Machine-learning estimates, not calculations

{"formula": "4H-SiC", "case": "interstitial As [-1]", "xc": "ML-HSE06", "migration barrier [eV]": 1.72}
{"formula": "polar orthorhombic HfO2", "case": "nearest-neighbour pair of an extra O atom between lattice sites and the La_Hf substitutional defect", "xc": "ML-HSE06", "binding energy of the -1 complex [eV]": 0.5}
{"formula": "diamond cubic Si", "case": "extra N atom between lattice sites in the first coordination shell of a single Ni interstitial", "xc": "ML-HSE06", "remark": "shallow levels aren't counted", "CBM-referenced depth of ε(+1/0) [eV]": 0.64}
{"formula": "wurtzite GaN", "case": "Nb on the Ga sublattice directly beside Al occupying one Ga site", "xc": "ML-HSE06", "binding energy, neutral complex from neutral partners [eV]": 0.02}
{"formula": "α-Al2O3", "case": "Hf substituting for Al next to Fe occupying one Al site", "xc": "ML-estimated HSE06", "remark": "shallow levels aren't counted", "thermodynamic +1/0 level above the valence band [eV]": 3.43}